These calculated values have been blurred a little, so none is exact.

Property: segregation energy relative to the bulk; system: Sb for Si in plane 3 (site 4, with 4 Si as neighbours) at a contact of amorphous Ti0.50Si0.50 on Si, sample 14; approximate HSE06 + SOC value: -1.19 eV.
Q: What is the approximate r²SCAN E(4+/3+) - E$_{VBM}$ for N on O's site next to Ti on Zr's site in monoclinic ZrO2 (P21/c)? A: about 0.60 eV.
The approximate r²SCAN prediction for the pairing energy for Al$_\text{Y}^{0}$ + N$_\text{O}^{4+}$ → (Al$_\text{Y}$–N$_\text{O}$)$^{4+}$ (> 0 is attractive) of Al on Y's site next to N on O's site in cubic Y2O3 (Ia-3) is about 1.42 eV.
We consider the Au(111)–single-layer MoSSe (Se side down) interface, for which the approximate r²SCAN+rVV10 unrelaxed work of adhesion is 0.5 J/m².
This section concerns substitutional Se on the Si site at the GaP/Si(001) interface (1.69×10¹⁴ atoms/cm²), whose impurity energy at the interface relative to the Si interior in approximate r²SCAN is about -0.2 eV.
For the n-type barrier height of C$_{49}$-TiSi$_{2}$ on a BeTe(110) substrate (remark: this method failed a lab check: a barrier's change between two contacts on one III–V crystal; this method failed a lab check: a barrier's change between two nitrides or other such compounds on Si or Ge), approximate r²SCAN with HSE06 band edges yields about 2.03 eV.
